{"compound": "a-ZrO2–FeTi interface", "method": "ML-DFT-r2SCAN", "remark": "a learned potential made the glass", "unrelaxed work of separation [J/m²]": 3.87}